Surrogate-model predictions

| Formula | Functional | Remark | Result |
|---|---|---|---|
| Fm-3m ZrO2(111) on P63mc InN(11-20) | surrogate r²SCAN+rVV10 | - | work per unit area to separate the interface into two free surfaces 1.1 J m⁻² |
| Ni(111) on Al2SiO5(001) (andalusite structure) | surrogate r²SCAN+rVV10 | this method failed a lab check: a work of adhesion's change between two substrates | reversible work per unit area to separate the interface into two free surfaces 1.1 J m⁻² |
| hexagonal ScTe(10-10) grown on cubic ZrRu(111) | surrogate r²SCAN+rVV10 | - | work per unit area to separate the interface into two free surfaces 2.4 J m⁻² |
| cubic Fe(100) grown on cubic LaPt2(111) | surrogate r²SCAN+rVV10 | - | work per unit area to separate the interface into two free surfaces 2.8 J m⁻² |